Estimates from a network trained on simulations for known or invented materials.

At the ML-r2SCAN meta-GGA level, Fe₈₁W₁₁Ba₈ glass (remark: a learned potential made the glass; the modulus is about 15% above a fully relaxed glass's) shows a Young modulus of 95 GPa.